Surrogate-model predictions

Formula  Symmetry  System  Method  Remark  Result
zinc-blende InP  F-43m  Y_In substitutional defect immediately neighbouring S at a site normally held by P  ML-estimated HSE06  -  defect-pair binding energy for S_P(+1) + Y_In(0) → S_P–Y_In(+1) 0.15 eV
rutile TiO2  -  As on O's site next to interstitial Cu  surrogate HSE06  -  energy released by the reaction As_O(-1) + Cu_i(+1) → As_O–Cu_i(0) 0.51 eV
3C-SiC  -  1NN complex of the Sn-on-Si substitution with O at an interstitial site  surrogate HSE06  -  binding energy for Sn_Si(0) + O_i(0) → Sn_Si–O_i(0) -0.18 eV
wurtzite ZnO  P63mc  Ca_Zn substitutional defect next to substitutional Na on the Zn site  ML-estimated HSE06  -  binding energy (positive if they attract) (Fermi level at mid-gap) -0.07 eV
theta-Al2O3  C2/m  nearest-neighbor pair of Mg substituting for Al and Cd on the Al site  surrogate HSE06  shallow levels aren't counted  position of the 0/-1 level above the VBM 0.85 eV
cubic diamond (C)  -  complex of the Cu_i defect and one Co atom in an interstitial position at nearest-neighbour separation  ML-estimated HSE06  shallow levels aren't counted  transition level above valence band (+1/0) 2.78 eV
Al  Fm-3m  O migration by the interstitial mechanism, fcc  ML-r2SCAN  -  hopping barrier for long-range diffusion 0.94 eV
beta-Ga2O3  C2/m  Zr_Ga-Li_i complex  surrogate HSE06  -  charge-neutral pair binding energy -0.39 eV